These calculated values have been blurred a little, so none is exact.

Approximate HSE06 with spin–orbit coupling electron SBH shift for C in a void of the film (site 3, with 3 Ti, 3 Ge and 1 Si as neighbours) at a contact of amorphous Ti0.50(Si,Ge)0.50 on Si0.5Ge0.5, sample 3: 0.21 eV.
In this work, the electron SBH shift for the Ga-doped a-Ti0.50Si0.50/Si contact (sample 6, dopant on Si site 1 in the film, coordination 2 Ti + 4 Si) at the approximate HSE06 with spin–orbit coupling level is 0.1 eV.
Evaluating the electron SBH shift for P for Si in plane 3 (site 1, with 4 Si as neighbours) at a contact of amorphous Ti0.50Si0.50 on Si, sample 3 with approximate r²SCAN (VASP, relaxed) gives about -0.2 eV.
Question: For a substitutional antimony impurity at the a-Ti0.50(Si,Ge)0.50-on-Si0.5Ge0.5 contact (sample 11, atomic plane 1, Si site 2, first shell of 2 Ge and 2 Si), what is the electron SBH shift in approximate r²SCAN (VASP, relaxed)? Answer: about -0.48 eV.
Applied to substitutional Se on Ge site 5 (3 Ti, 1 Ge and 1 Si neighbors) in plane 1 of the amorphous Ti0.50(Si,Ge)0.50/Si0.5Ge0.5 contact (wide sample 3), approximate r²SCAN (VASP, unrelaxed) gives the electron SBH shift as about -0.10 eV.
The short answer is that the approximate HSE06 (Ansatz, unrelaxed) electron SBH shift for B for Si in plane 3 (site 2, with 4 Si as neighbours) at a contact of amorphous Ti0.50Si0.50 on Si, sample 10 is about 0.71 eV.
Result for the B-doped a-Ti0.50(Si,Ge)0.50/Si0.5Ge0.5 interface (sample 4, dopant on Si site 4 of the film, next to 3 Ti, 2 Ge and 2 Si), approximate r²SCAN (VASP, relaxed) level, electron SBH shift: about 0.0 eV.
Within the approximate r²SCAN (VASP, unrelaxed) approximation, the electron SBH shift for Si-site S at the junction of amorphous Ti0.50Si0.50 with Si (wide sample no. 1, plane 1, site no. 1, local environment: 2 Ti, 3 Si) takes the value about 0.04 eV.
Q: What is the approximate r²SCAN (Ansatz, on VASP's structure) electron SBH shift for P replacing Si in atomic layer 5 of the interface between amorphous Ti0.50(Si,Ge)0.50 and Si0.5Ge0.5 (site 3, coordinated to 4 Si, wide sample 4)? A: -0.25 eV.
